| Crystal | Space group | Case | Theory | Result |
|---|---|---|---|---|
| Bi1 O2 | C2/m, No. 12 | - | ML-r2SCAN+rVV10 | characteristic Debye temperature Θ 273 K |
| Hf1 O4 Y1 | Cmmm, No. 65 | (131) surface | ML-r2SCAN+U | energy of occupied surface states above the valence band maximum 0.214 eV |
| Ba1 Cu2 O4 Zr1 | I222, No. 23 | - | ML-r2SCAN shifted to the HSE06 gap | n (E ∥ c, λ = 589 nm) 2.12 |
| Be2 Cd3 Te5 | C2, No. 5 | - | ML-HSE06 | net magnetization 0.000 μB/atom |